At the ML-r2SCAN+rVV10 and r2SCAN level, Ga4GeSb2Te (space group I-42m, No. 121) shows a maximum shear piezoelectric response d_shear of 7.5 pC/N.
According to ML-r²SCAN, Cs2Ta2MoO7F4 (space group P1, No. 1) has a maximum shear piezoelectric response d_shear of 28.9 pC/N.
At the ML-r2SCAN+rVV10 and r2SCAN level, Cd2MgSe2S (space group Cmc2_1, No. 36) shows a maximum shear piezoelectric response d_shear of 14.6 pC/N.
At the ML-r²SCAN level, RbCd(CO2)3 (space group R3, No. 146) shows a maximum shear piezoelectric response d_shear of 14.3 pC/N.
According to ML-r2SCAN+U and HSE06, K2MnTi2O7 (space group P-42_1m, No. 113) has a maximum shear piezoelectric response d_shear of 5.1 pC/N.
At the ML-r2SCAN+rVV10 and r2SCAN level, InAl4Sb5 (space group Imm2) shows a maximum shear piezoelectric response d_shear of 2.06 pC/N.
At the ML-r²SCAN level, KBe2F5 (space group C2, No. 5) shows a maximum shear piezoelectric response d_shear of 5.0 pC/N.
At the ML-r²SCAN level, MgSnAsP (space group I2_12_12_1, No. 24) shows a maximum shear piezoelectric response d_shear of 2.66 pC/N.